Estimated by a model fitted to DFT

Compound, Theory, Remark, Work of separation [J m⁻²]
B2 HoHg(111)/hexagonal Ru₂B₃(10-11) interface, estimated r2SCAN+rVV10, -, 3.4
body-centered cubic Mo(100)/thortveitite-type Lu₂Si₂O₇(010) interface, estimated r2SCAN+rVV10, this method failed a lab check: work of separation, 1.9
orthorhombic perovskite BaTiO₃(010)/cubic NaCl(100) interface, estimated r2SCAN+rVV10, -, 0.5
cubic Ni₃Ge(100)/cubic BAs(100) interface, estimated r2SCAN+rVV10, this method failed a lab check: work of separation, 4.1
film of RuAl(110) on PbF₂(111), estimated r2SCAN+rVV10, this method failed a lab check: a work of adhesion's change between two substrates, 1
I4/mcm Cr5B3(101) on Pnnm CrB4(101), estimated r2SCAN+rVV10, -, 4.7
orthorhombic PtGe(001)/cubic YPt₃(100) interface, estimated r2SCAN+rVV10, -, 3.5
Cmcm Fe3Al2Si4(001) on C2 Ni5Ge3(110), estimated r2SCAN+rVV10, -, 3.7
FeB-type ZrGe(110)/cubic LaRh₂(100) interface, estimated r2SCAN+rVV10, -, 2.9
cubic BaSnO₃(100)/tetragonal PrOI(001) interface, estimated r2SCAN+rVV10, -, 0.4
hexagonal Sc₂O₂S(0001)/ilmenite-type CaSnO₃(01-12) interface, estimated r2SCAN+rVV10, -, 1.3
α-Ta(110)/L12 Ni₃Si(100) interface, estimated r2SCAN+rVV10, -, 5.7
TaN(10-10) (P-6m2)/hexagonal CdSe(0001)A interface, estimated r2SCAN+rVV10, this method failed a lab check: work of separation, 0.5
hexagonal V₂AlC(0001)/orthorhombic YAlO₃(100) interface, estimated r2SCAN+rVV10, this method failed a lab check: work of separation, 2.3
Cu3Au-type NbIr₃(110)/face-centered cubic Pd(110) interface, estimated r2SCAN+rVV10, -, 6
I41md NbP(103) on I4/mmm TaNi2(112), estimated r2SCAN+rVV10, -, 3.9